Ba2Ga (space group Pnma), (112) surface plane by ML-r2SCAN -> work function 2.31 eV